Estimated by a model fitted to DFT

We ran ML-HSE on B on Hf's site next to interstitial Cu in monoclinic HfO2 (P21/c) and found that its binding energy E_b (> 0 is attractive) for B_Hf^1- + Cu_i^2+ -> (B_Hf–Cu_i)^1+ is 2.1 eV.

We ran ML-estimated HSE on a B_Si-As_Si pair in c-Si and found that its binding energy E_b (> 0 is attractive) for Fermi level at the conduction band minimum is 0.37 eV.